Estimates, from a fitted model

For each compound: ML-estimated energy of formation [eV/atom]; ML-estimated volume per atom [Å^3]
CsUSO6F: -2.59, 17.65
CaUS4: -1.71, 22.5
Th5In3: -0.38, 30.5
Sc0.4Th0.6Co2: -0.28, 15.44
U1.86Fe1.14O6 (No. 12): -3.00, 12.93
U2O3 (diuranium trioxide): -3.39, 14.75
Dy6USb2H4O11: -2.81, 13.90
UFe3S4O17: -1.86, 12.80